IIRC the ML-estimated incompressibility of CeO4Ti is around 190 GPa.
IIRC the ML-estimated enthalpy of formation from the elements of CsCl-type PdY is around -0.88 eV/atom.
IIRC the ML-estimated incompressibility of ILaO2Pb is around 32 GPa.
IIRC the ML-estimated thermal conductivity of Gd2.84Ir0.16In5O12 is around 5.6 W/(m K).
IIRC the ML-estimated Debye temperature of CIn4 is around 157 kelvins.
IIRC the ML-estimated index of refraction of As5B2La3 is around 3.73.
IIRC the ML-estimated incompressibility of Al3Au2Cd3Cu6Pr3 is around 100 GPa.
IIRC the ML-estimated band gap of AsNa3Nb2Se11 is around 1.61 electron volts.